CuAlSe2 (110) on a ZnO (10-10) substrate | ML-r²SCAN+rVV10 with HSE06 band edges | valence band offset ΔEv (positive if lower in ZnO): 1.74 eV
Hf2Ti2C3N (R3m), (11-20) surface | ML-DFT-r2SCAN | workfunction: 3.67 eV
In0.375Al0.375Ga0.25P/AlAs on GaAs(110) | ML-HSE06 + spin-orbit coupling (remark: this method failed a lab check) | valence band offset ΔEv (positive if lower in AlAs): -0.12 eV
Sr4BeGaGe4 (I422), (001) slab | ML-DFT-r2SCAN | workfunction: 2.45 eV